These calculated values have been blurred a little, so none is exact.

Method: approximate HSE06 hybrid DFT; property: metastable (+3/+2) CTL below the CBM; structure: a F–Cl defect pair (F_O–Cl_O) in monoclinic ZrO2 (P21/c); value: 4.98 eV.
With the approximate r2SCAN meta-GGA functional, the energy of the lowest-lying structure found with net charge -2 and pair distance 3.88 Å, referenced to the closest pair for C on O's site next to Ge on Zr's site in monoclinic ZrO2 (P21/c) works out to 1.5 eV.
Question: For diffusion of interstitial Ga in hexagonal La2O3 (q=+3) (remark: The lowest form's or the saddle's largest moves, in the smaller cell and then in HSE06, add up to over 0.8 Å, so HSE06's value is less sure), what is the upper limit on E_mig for 3D diffusion in approximate r2SCAN meta-GGA? Answer: about 2.51 eV.
This section concerns a Σ19(116) grain boundary in Mo with O in hole 3 and S for its roomy atom and O for its tight atom, whose per-defect segregation energy in approximate r2SCAN meta-GGA is about -2.32 eV.
The predicted rigid work of separation for the crystalline NbTaC2/amorphous HfSiO4 interface, interfacial oxygen 2 nm⁻² (remark: a learned potential made the glass), using approximate r2SCAN meta-GGA, is about 1.80 J m⁻².
